These calculated values have been blurred a little, so none is exact

compound	space group	system	theory	remark	result
4H-SiC	-	Be-for-Si substitution complexed with a P-for-Si substitution	approximate HSE06	-	binding energy E_b (neutral pair from neutral constituents, energy cost of separating the pair) 3.12 eV
α-quartz SiO2	-	Ga-for-Si substitution complexed with a Sn-for-Si substitution	approximate HSE06	-	(0/−) defect level above the top of the valence band 1.91 eV
m-HfO2	-	Si-for-Hf substitution complexed with an Y-for-Hf substitution	approximate HSE06	the host may rearrange around Si_Hf–Y_Hf(+1)	(+/0) defect level below the bottom of the conduction band 4.61 eV
alpha-Al2O3	R-3c	F on O's site next to a vacancy of Al	approximate HSE06	the host may rearrange around F_O–v_Al(+1)	(+/0) defect level above the top of the valence band 1.21 eV
monoclinic ZrO2	P2_1/c, no. 14	Ga-for-Zr substitution complexed with a N-for-O substitution	approximate HSE06	-	binding energy E_b (Ga_Zr′ + N_O′ ⇌ (Ga_Zr-N_O)′′, energy cost of separating the pair) -0.11 eV